Estimates from a network trained on simulations for real and hypothetical materials

ML-r²SCAN run on a-SiO2/a-HfO2 heterostructure with a ternary oxide interlayer of 50 cation% Ga and 50 cation% P at a cation sheet density of 3.6×10¹⁴ cm⁻² (remark: a learned potential made the glass; this method failed a lab check; the HfO2 is largely crystalline) finished: Vth shift = -0.155 V
ML-r²SCAN run on amorphous SiO2/HfO2 with an oxide layer of 50% Ac and 50% Eu (remark: a learned potential made the glass; this method failed a lab check; the HfO2 is largely crystalline) finished: Vth shift = -0.545 V